Estimates from a network trained on simulations for materials that may not exist (not first-principles results).

| Formula | Symmetry | Functional | Rigidity modulus [GPa] |
|---|---|---|---|
| Zr₆BeSb₂ | P6̄2m | ML-PBEsol | 69 |
| BaGdLuTiO₆ | Pc | ML-r2SCAN | 79 |